These calculated values have been blurred a little, so none is exact

* 4H-SiC, B on the C sublattice adjacent to a single C interstitial: approximate HSE06 (remark: B_C–C_i(+3) has rearranged away from the named sites) stabilization energy of the pair in B_C(+1) + C_i(+2) → B_C–C_i(+3) 5.15 eV
* Hf0.5Zr0.5O2 in hafnia's polar orthorhombic form, with Hf and Zr in alternate (001) planes, first-neighbour pair formed by substitutional F on the O site and the Si_Hf substitutional defect: approximate HSE06 (remark: some electrons of F_O–Si_Hf(-3) may be the host's own; some electrons of F_O–Si_Hf(-5) may be the host's own; F_O–Si_Hf(-5) may not be converged) energy of the -3/-5 transition below the conduction band bottom 0 eV